Learned estimates of DFT results for real and hypothetical materials (not calculations)

We ran ML-DFT (r2SCAN) on amorphous Si-Zr-O-N (cation ratio Si:Zr = 86:14, N/(N+O) = 0.4) (remark: a learned potential made the glass) and found that its predicted bandgap with tail states is 2.54 eV.

We ran ML-hybrid DFT (HSE06) on amorphous MgSiScOx (Mg:Si:Sc = 60:28:12) (remark: a learned potential made the glass) and found that its predicted bandgap with tail states is 5.22 eV.

We ran ML-hybrid DFT (HSE06) on amorphous Sb21Ge4Se75 (remark: a learned potential made the glass) and found that its predicted energy gap excluding band tails is 1.58 eV.

When amorphous TaYSiOx (Ta:Y:Si = 64:22:14) is calculated with ML-DFT (r2SCAN) (remark: a learned potential made the glass), the predicted bandgap with tail states is 3.80 eV.